{"formula": "I4/m Ti5Se4(110) on R-3m Pt3Te4(0001)", "xc": "ML-r2SCAN+rVV10", "remark": "this method failed a lab check", "work of separation [J/m²]": 0.67}
{"formula": "YAg2GaS4", "sg": "P1, No. 1", "case": "neutral Vac_S, S-rich regime", "xc": "ML-r2SCAN+rVV10", "defect formation energy [eV]": 2.24}
{"formula": "C11H17Br2InN4OS", "sg": "P-1, No. 2", "xc": "ML-r2SCAN+rVV10", "electron effective mass [m0]": 6.8}
{"formula": "ML InSe in contact with ZrC(100)", "xc": "ML-r2SCAN+rVV10", "work of adhesion W_adh for rigid separation [J/m²]": 0.48}
{"formula": "NiTeS4", "sg": "C2/m, No. 12", "xc": "ML-r2SCAN+rVV10", "E_f [eV atom⁻¹]": -0.08}
{"formula": "Mn5TeS4", "sg": "I-4m2, No. 119", "xc": "ML-r2SCAN+rVV10", "G-modulus [GPa]": 15.0}
{"formula": "iridium", "sg": "Fm-3m, No. 225", "case": "dilute Hf solute", "xc": "ML-r2SCAN", "ΔH_sol (elemental solute reference) [eV]": -2.50}
{"formula": "SnSe2", "sg": "Ibam", "case": "neutral Se vacancy, Se-rich", "xc": "ML-r2SCAN+rVV10", "defect formation energy [eV]": 1.18}
{"formula": "Mg3SbN", "sg": "Pm-3m, No. 221", "xc": "ML-r2SCAN", "electronic contribution to the dielectric constant": 10.4}
{"formula": "amorphous As54Nb29Se17", "xc": "ML-r2SCAN+rVV10", "remark": "a learned potential made the glass", "density (d) [g/cm³]": 5.76}
{"formula": "Fm-3m CrN(100) on Fm-3m CdO(100)", "xc": "ML-r2SCAN+rVV10", "remark": "this method failed a lab check", "work of separation [J/m²]": 1.63}
{"formula": "BaSrRhGa", "sg": "R3m, No. 160", "xc": "ML-r2SCAN+rVV10", "bulk modulus K [GPa]": 23.0}
{"formula": "Na4HfO4", "sg": "P-1, No. 2", "case": "O_i, defect formation energy minimized over growth conditions", "xc": "ML-r2SCAN with HSE06 band edges", "remark": "further charges may be stable", "midgap formation energy [eV]": 1.37}
{"formula": "Cs2Te2", "sg": "Pbam, No. 55", "xc": "ML-HSE06", "predicted band gap [eV]": 1.70}
{"formula": "Ag8Mg15HgGa8Se32", "sg": "I-4, No. 82", "case": "(101) surface", "xc": "ML-r2SCAN", "surface energy per unit area [J/m²]": 0.48}
{"formula": "Hf4Zn2CN", "sg": "P-3m1, No. 164", "xc": "ML-r2SCAN", "predicted band gap [eV]": 0.00}
{"formula": "Pa2S3", "sg": "P2_1/m, No. 11", "xc": "ML-HSE06", "predicted band gap [eV]": 0.00}
{"formula": "V3B2/Ga2AsP(001) metal-semiconductor junction", "xc": "ML-r2SCAN with HSE06 band edges", "remark": "this method failed a lab check", "n-type SBH [eV]": 0.95}
{"formula": "MgAl2C2", "sg": "P-3m1, No. 164", "case": "Cr_Mg", "xc": "ML-HSE06", "remark": "further charges may be stable", "charge-state transition level (0/1+) referenced to the VBM [eV]": 0.34}
{"formula": "K3Na3Bi2B10O21", "sg": "P1, No. 1", "xc": "ML-r2SCAN", "G-modulus [GPa]": 20.3}
{"formula": "BeZn3Br6N2O24", "sg": "C2/c, No. 15", "xc": "ML-r2SCAN0", "electronic contribution to the dielectric constant": 2.69}
{"formula": "amorphous La65Si35 oxynitride with 25% N", "xc": "ML-HSE06", "remark": "a learned potential made the glass", "predicted Eg including tail states [eV]": 4.02}
{"formula": "Ga4P3As", "sg": "I-42m, No. 121", "case": "(102) surface", "xc": "ML-RPBE", "E_ads of OOH (RPBE) [eV]": 3.53}
{"formula": "MgLa2Cu2O6", "sg": "I4/mmm", "xc": "ML-r2SCAN+U", "bulk modulus K [GPa]": 151}